## Ta5NiBi2Te6S6 (P-4m2, No. 115)
ML-r2SCAN+rVV10 results
interband ε2 (3 eV): 10.8

## BaSrTiO4 (I4mm, No. 107)
ML-HSE06 results
estimated least direct gap: 3.68 eV